compound  space group  case  functional  remark  result
Bi6Ga12InY3  R3m  -  ML-r2SCAN  -  cohesive energy per atom 3.09 eV atom⁻¹
Cl6CuKMn  C2  -  ML-r²SCAN+U+rVV10  -  effective electron mass in the c direction 10.5 m0
BiCa23O32RbZr3  Fmm2  -  ML-HSE06  -  birefringence Δn 0.015
Hf5Se4  I4/m  -  ML-r²SCAN+rVV10  -  compressional wave velocity 3.84 km s⁻¹
FeIn5Mg6  Cmmm  -  ML-r2SCAN  -  max. plasma freq. 5.95 eV
YHf7Zr12AlV7  C2/m  -  ML-r2SCAN  -  R at λ = 450 nm 52.2 %
In2La6Si  Fmmm  -  ML-r2SCAN  -  optical absorption per unit volume of a small spherical particle in water between 700 and 1350 nm 4.35 μm²/μm³
H36N2O4Se26  P-1  -  ML-r²SCAN+rVV10  -  energy offset between the first and second valence bands 0.094 eV
bcc Li(110)/δ-Ni2Si(100) interface, fit 2  -  -  ML-r²SCAN+rVV10  -  contact potential difference Φ(Li) − Φ(Ni2Si) -1.37 eV
BeO4Sm2  Pna2_1  -  ML-r²SCAN shifted to the HSE06 gap  4f levels left out  predicted absorption onset relative to the band gap 0.312 eV
C15H10P2O  P-1  -  ML-r²SCAN+rVV10 shifted to the HSE06 gap  -  Abbe number 17.8
MoS4Ta4  I4/m  -  ML-r2SCAN  -  cohesive energy per atom 6.45 eV atom⁻¹
Ca7CsGe6O24TlZn3  P1  300 K  ML-r2SCAN  -  median lifetime of heat-carrying phonons 6.2 ps
Al-terminated 211 MAX-structured Ta2AlC(0001)–Ti(0001) interface  -  -  ML-r²SCAN+rVV10  this method failed a lab check  angle of contact 45 degrees
O7Pb2Tb2  Fd-3m  -  ML-r2SCAN  4f levels left out  predicted direct band gap 1.55 eV
In0.875Ga0.125As/In0.1875Al0.8125As0.5625Sb0.4375 interface on AlP0.1875Sb0.8125(110)  -  -  ML-HSE06 with spin–orbit coupling  -  predicted band gap E_g of In0.1875Al0.8125As0.5625Sb0.4375 1.49 eV
Bi8Co3NiSi4Sr8  P2/m  -  ML-r2SCAN  -  solar-weighted absorptance of an optically thick sample 54.0 %
GaLaO6U  P-31c  -  ML-HSE06  -  predicted direct band gap 3.96 eV
Co3CrGa2  P-3m1  -  ML-r2SCAN  -  smallest principal Drude plasma energy ħω_p 1.96 eV
Ba2Ge4Te3Se7  C2/c  -  ML-r²SCAN+rVV10 shifted to the HSE06 gap  -  direct-transition absorption onset at α = 10 × 10⁴ cm⁻¹ 2.39 eV
FrMnAtO6  P312  at 300 K  ML-r2SCAN  -  median lifetime of heat-carrying phonons 9.7 ps
NiTi3Zr  Cmcm  -  ML-r2SCAN  -  cohesive energy per atom 4.98 eV atom⁻¹
BFH6O3P7  P-1  -  ML-r²SCAN+rVV10  -  phonon band center 715 cm-1
C23H19N3S2  C2  -  ML-r²SCAN+rVV10  -  hole DOS mass m_dh 9.3 m0